Calculated results with some random noise added

According to approximate DFT-HSE06, F on O's site next to Sr on Hf's site in HfZrO4 (Pc) (an ordered alloy) (remark: the host may rearrange around F_O–Sr_Hf(+1)) has a (1+/1−) transition level below the conduction band of 4.47 eV.